Estimated by a model fitted to DFT

tetragonal InGaSb2(100) [zincblende (110)] with a tetragonal Zr5Te4(110) overlayer
functional: ML-estimated r2SCAN+rVV10
remark: this method failed a lab check: work of separation
ideal work of separation (W_sep): 0.7 J/m2

tetragonal Mo5Ge3(110) with a fcc Co(110) overlayer
functional: ML-estimated r2SCAN+rVV10
ideal work of separation (W_sep): 4.53 J/m2

P63/mmc Be(0001) on R-3m RbErO2(0001)
functional: ML-estimated r2SCAN+rVV10
remark: this method failed a lab check: work of separation
ideal work of separation (W_sep): 0.42 J/m2

Fm-3m Au(111) on F-43m CuCl(110)
functional: ML-estimated r2SCAN+rVV10
remark: this method failed a lab check: work of separation
ideal work of separation (W_sep): 0.91 J/m2

hexagonal Pt2Si3(10-10) with a hexagonal VB2(10-11) overlayer
functional: ML-estimated r2SCAN+rVV10
ideal work of separation (W_sep): 2.28 J/m2

cubic CuCl(110) with a cubic Nb3Sn(110) overlayer
functional: ML-estimated r2SCAN+rVV10
remark: this method failed a lab check: work of separation
ideal work of separation (W_sep): 2.44 J/m2

hexagonal BaAgSb(10-12) with a tetragonal Sn(110) overlayer
functional: ML-estimated r2SCAN+rVV10
remark: this method failed a lab check: work of separation
ideal work of separation (W_sep): 1 J/m2

orthorhombic Sr2PdO3(001) with a C15 YPt2(110) overlayer
functional: ML-estimated r2SCAN+rVV10
remark: this method failed a lab check: work of separation
ideal work of separation (W_sep): 1.72 J/m2

Cmcm YGe3(010) on P3121 Te(10-10)
functional: ML-estimated r2SCAN+rVV10
remark: this method failed a lab check: work of separation
ideal work of separation (W_sep): 1.81 J/m2

hexagonal Mn5Ge3(10-10) with a trigonal Zr5Te6(11-20) overlayer
functional: ML-estimated r2SCAN+rVV10
ideal work of separation (W_sep): 1.7 J/m2

cubic BaZrO3(100) with a monoclinic TiO(20-1) overlayer
functional: ML-estimated r2SCAN+rVV10
remark: this method failed a lab check: work of separation
ideal work of separation (W_sep): 2.57 J/m2

Pmn21 TaIrTe4(001) on P63/mmc C(0001)
functional: ML-estimated r2SCAN+rVV10
ideal work of separation (W_sep): 0.3 J/m2

orthorhombic K2PtS2(011) with an orthorhombic CaAg(001) overlayer
functional: ML-estimated r2SCAN+rVV10
remark: this method failed a lab check: work of separation
ideal work of separation (W_sep): 0.63 J/m2

cubic LaZn(110) with an orthorhombic Ir2Si(010) overlayer
functional: ML-estimated r2SCAN+rVV10
ideal work of separation (W_sep): 3.58 J/m2

orthorhombic ScGe2(010) with a CsCl-type PrCd(110) overlayer
functional: ML-estimated r2SCAN+rVV10
ideal work of separation (W_sep): 2.34 J/m2

scheelite-type HfGeO4(001) with an orthorhombic CaAg(010) overlayer
functional: ML-estimated r2SCAN+rVV10
remark: this method failed a lab check: work of separation
ideal work of separation (W_sep): 1.9 J/m2